ML-r2SCAN predicts that BaGeO₈Ta₂ (space group C2/m) has a centroid of the phonon DOS of 372 cm⁻¹. ML-HSE06 predicts that a Rb antisite on the B site (RbB) in AsB₈Nb₃O₂₄Rb₄ (space group P4̄m2) (remark: further charges may be stable) has a transition level ε(0/+) measured down from the CBM of 3.39 eV. ML-r²SCAN+rVV10 predicts that Fm-3m Co2FeSi(110) on Fm-3m Na2O(111) has an interfacial dipole of 1.99 eV. ML-HSE06 gives CoP₃Sb₂Sc₅ (space group Cmcm) an estimated electronic band gap E_g with SOC included of 0.01 eV.